Estimates, from a fitted model

# ML-estimated Debye temperature [K]
Pt0.4Mo0.6Si2 = 534
K4Sr3Ge2N6 = 314
GdGeIr2C = 244
HfZn2Sb = 276
Rb2CdPb = 114
BaIr3 = 157
Dy7Ga3 = 218
Cr3InRh = 355